Estimated by a model fitted to DFT

When La on Al's site next to Re on Al's site in θ-Al2O3 is calculated with surrogate HSE06, the charge-conserving binding energy for La_Al(0) + Re_Al(0) → La_Al–Re_Al(0) is 0.27 eV.

We ran surrogate HSE06 on a Be_Al substitution paired with Te at a N site in wurtzite AlN (P63mc) and found that its complex binding energy with E_F at the conduction band's bottom is 1.46 eV.

When the nearest-neighbour configuration of a single C atom replacing N and the Mn interstitial in cubic BN is calculated with ML-HSE06, the binding energy (positive if they attract) (Fermi level at mid-gap) is 2.18 eV.

We ran estimated HSE06 on vacancy-mediated gold diffusion in SiC (F-43m) (3C, on C's site, paired with a vacancy of C, charge -1) and found that its long-range migration barrier is 5.38 eV.

When the nearest-neighbour pair of the Y-on-Ga substitution and W on the Ga sublattice in wurtzite GaN is calculated with estimated HSE06, the pair binding energy (W_Ga(+1) + Y_Ga(0) → W_Ga–Y_Ga(+1)) is 0.2 eV.

When Ge on W's site next to Si on S's site in 2H-WS2 (P63/mmc) is calculated with ML-estimated HSE06, the complex binding energy for total charge -1 is 0.67 eV.

We ran estimated HSE06 on Ag on Si's site next to B on Si's site in β-Si3N4 (remark: shallow levels aren't counted) and found that its E(+1/0) − E_VBM is 0.04 eV.

When a Sr atom occupying a Ga site beside Sc at an In site in crystalline InGaZnO4, with Ga and Zn ordered in rows is calculated with ML-HSE06, the binding energy (positive if they attract) (Sc_In(0) + Sr_Ga(0) → Sc_In–Sr_Ga(0)) is 0.14 eV.

We ran surrogate HSE06 on B at an In site next to Ni substituting for In in bixbyite In2O3 (Ia-3) and found that its binding energy (positive if they attract) (B_In(0) + Ni_In(0) → B_In–Ni_In(0)) is 0.31 eV.

When O on the Ge sublattice as a nearest neighbour of the Mg-on-Ge substitution in α-quartz GeO2 (P3121) is calculated with estimated HSE06, the binding energy (positive if they attract) (Fermi level at the host's own trapped hole's level) is 0.66 eV.

We ran ML-estimated HSE06 on a complex of As on the S site and P in place of one Mo atom in 2H-MoS2 (P63/mmc) (remark: shallow levels aren't counted) and found that its transition level below conduction band (0/-1) is 0.88 eV.

We ran surrogate r2SCAN on Te_Ge bound to a nearest-neighbour Ge vacancy carrying total charge 0 in germanium and found that its migration barrier is 1.26 eV.